Estimated by a model fitted to DFT

Calculations on an O self-interstitial adjacent to vanadium in an interstitial position in sapphire (Al$_2$O$_3$) with ML-HSE (remark: shallow levels aren't counted) yield an E(−2/−3) - E$_{VBM}$ of 8.04 eV.
With ML-HSE, we obtain for the Si–Te complex ($\mathrm{Si_{Ca}}$–$\mathrm{Te_{F}}$) in fluorite CaF$_2$ an E$_{bind}$ (energy released on pairing) for ($\mathrm{Si_{Ca}}$–$\mathrm{Te_{F}}$)$^{•••••••}$ from $\mathrm{Si_{Ca}}^{••}$ + $\mathrm{Te_{F}}^{•••••}$ of -0.39 eV.
With surrogate HSE, we obtain for the H–N complex ($\mathrm{H_{i}}$–$\mathrm{N_{i}}$) in zinc blende ZnSe (space group #216) an E$_{bind}$ (energy released on pairing) for ($\mathrm{H_{i}}$–$\mathrm{N_{i}}$)$^{×}$ from $\mathrm{H_{i}}^{•}$ + $\mathrm{N_{i}}$′ of 1.79 eV.
With ML-r²SCAN, we obtain for Fe diffusing interstitially in rutile SnO$_2$ (space group #136) (1+ charge state) a migration barrier of 0.36 eV.
Calculations on the C–P complex ($\mathrm{C_{O}}$–$\mathrm{P_{Ge}}$) in α-quartz GeO$_2$ with estimated HSE (remark: shallow levels aren't counted) yield an E(0/−1) - E$_{VBM}$ of 4.17 eV.
Calculations on N on O's site next to interstitial Co in bixbyite In2O3 (space group Ia-3) with estimated HSE (remark: shallow levels aren't counted) yield an E(+1/0) - E$_{VBM}$ of 2.54 eV.
Calculations on the C–K complex ($\mathrm{C_{As}}$–$\mathrm{K_{Ga}}$) in zinc blende GaAs with surrogate HSE (remark: shallow levels aren't counted) yield an E(−1/−2) - E$_{VBM}$ of 0.76 eV.
With surrogate HSE, we obtain for the As–C complex ($\mathrm{As_{In}}$–$\mathrm{C_{P}}$) in zinc blende InP (remark: shallow levels aren't counted) an E(+1/0) - E$_{VBM}$ of 0.98 eV.
Calculations on the Hf–Y complex ($\mathrm{Hf_{Ti}}$–$\mathrm{Y_{Ti}}$) in anatase (TiO$_2$) with ML-predicted HSE yield an E$_{bind}$ (energy released on pairing) for ($\mathrm{Hf_{Ti}}$–$\mathrm{Y_{Ti}}$)$^{•}$ from $\mathrm{Hf_{Ti}}^{×}$ + $\mathrm{Y_{Ti}}^{•}$ of -0.01 eV.
With surrogate HSE, we obtain for the Ba–O complex ($\mathrm{Ba_{Al}}$–$\mathrm{O_{N}}$) in wurtzite AlN (space group #186) (remark: shallow levels aren't counted) an E(0/−1) - E$_{VBM}$ of 5.53 eV.
With estimated HSE, we obtain for Al on B's site next to a vacancy of B in cubic BAs (space group F-43m) an E$_{bind}$ (energy released on pairing) for Fermi level in the middle of the gap of 0.56 eV.
With ML-estimated HSE, we obtain for the S–Sb complex ($\mathrm{S_{C}}$–$\mathrm{Sb_{Si}}$) in 4H-SiC (remark: shallow levels aren't counted) an E(+1/0) - E$_{VBM}$ of 3.12 eV.